Formula	Method	Remark	Interfacial work of separation [J/m2]
cubic NbN(100)/rhombohedral NaTmS2(10-14) interface	ML-r2SCAN+rVV10	this method failed a lab check	0.95
cubic CuCl(110)/monoclinic BiO2(100) interface	ML-r2SCAN+rVV10	this method failed a lab check	0.55
cubic Al(100)/cubic CuS2(100) interface	ML-r2SCAN+rVV10	this method failed a lab check	1.87
tetragonal MnPt(001)/cubic Cu(111) interface, fit 2	ML-r2SCAN+rVV10	this method failed a lab check	3.52
cubic Au(100)/tetragonal Ga2AsP(001) [zincblende (100)] interface	ML-r2SCAN+rVV10	this method failed a lab check	1.64
trigonal MgBe2N2(10-11)/cubic Ge(100) interface	ML-r2SCAN+rVV10	this method failed a lab check	0.59
monoclinic Pd7Se2(10-1)/hexagonal MoS2(0001) interface	ML-r2SCAN+rVV10	this method failed a lab check	0.88
monoclinic In2Ge2O7(110)/cubic ScRh3(111) interface	ML-r2SCAN+rVV10	this method failed a lab check	2.59
hexagonal Zr2InN(0001)/orthorhombic NiB(010) interface	ML-r2SCAN+rVV10	this method failed a lab check	4.31
rhombohedral GaF3(0001)/orthorhombic HfTe5(010) interface	ML-r2SCAN+rVV10	this method failed a lab check	0.24
P42/mnm IrO2(110) on Fddd RuAl2(101)	ML-r2SCAN+rVV10	this method failed a lab check	3.60
cubic CoGa(110)/tetragonal Sn(100) interface, fit 3	ML-r2SCAN+rVV10	this method failed a lab check	1.92
P63mc GaN(0001)A on P-4m2 AlGaAs2(100) [zincblende (110)]	ML-r2SCAN+rVV10	this method failed a lab check	2.07
trigonal Ag2F(01-11)/tetragonal AgGaSe2(101) interface, fit 2	ML-r2SCAN+rVV10	this method failed a lab check	0.95
hexagonal CuAlO2(10-10)/trigonal CaI2(0001) interface	ML-r2SCAN+rVV10	this method failed a lab check	0.27
monoclinic TaON(100)/trigonal Ta2C(10-10) interface	ML-r2SCAN+rVV10	this method failed a lab check	3.42
hexagonal CuScO2(10-10)/tetragonal CuInS2(101) interface	ML-r2SCAN+rVV10	this method failed a lab check	0.75
monoclinic Ni3Sn4(001)/tetragonal TiAl(001) interface	ML-r2SCAN+rVV10	this method failed a lab check	3.61
Im-3m K(110) on P63/mmc V2AlC(0001)	ML-r2SCAN+rVV10	this method failed a lab check	1.11
P-6m2 MoP(10-10) on R-3m NaYS2(10-14), fit 2	ML-r2SCAN+rVV10	this method failed a lab check	0.60
cubic Pt(110)/rhombohedral Sr3P2O8(01-12) interface, fit 2	ML-r2SCAN+rVV10	this method failed a lab check	1.01
Fm-3m SrO(100) on Fd-3m Ca2Nb2O7(110)	ML-r2SCAN+rVV10	this method failed a lab check	0.94
cubic KCl(100)/monoclinic Lu2Si2O7(110) interface	ML-r2SCAN+rVV10	this method failed a lab check	0.50
cubic SrMg(110)/tetragonal ZrAl3(112) interface	ML-r2SCAN+rVV10	this method failed a lab check	1.64
cubic Ca(100)/rhombohedral NdAlO3(10-14) interface	ML-r2SCAN+rVV10	this method failed a lab check	1.33
P4/mmm CoPt(001) on P-421m BaTe3(001)	ML-r2SCAN+rVV10	this method failed a lab check	2.23
tetragonal Zr2Ni(110)/W(110) (Im-3m) interface	ML-r2SCAN+rVV10	this method failed a lab check	4.69
P31c Si3N4(10-10) on Pnma FeB(001)	ML-r2SCAN+rVV10	this method failed a lab check	2.84
orthorhombic As2O5(110)/GaSe(0001) (P6_3/mmc) interface	ML-r2SCAN+rVV10	this method failed a lab check	0.27
cubic YMg(100)/orthorhombic HfGeTe4(010) interface	ML-r2SCAN+rVV10	this method failed a lab check	2.20
hexagonal Y5Ge3(10-10)/cubic MgAl2O4(100) interface	ML-r2SCAN+rVV10	this method failed a lab check	2.75
tetragonal Mo2N(101)/monoclinic NiPS3(001) interface	ML-r2SCAN+rVV10	this method failed a lab check	2.54